ML-r²SCAN+rVV10 gives amorphous SiCaMgON (23.1 at.% Si, 16.3 at.% Ca, 5.9 at.% Mg, 27.4 at.% O and 27.4 at.% N) (remark: a learned potential made the glass) an energy of formation of -2.2 eV/atom.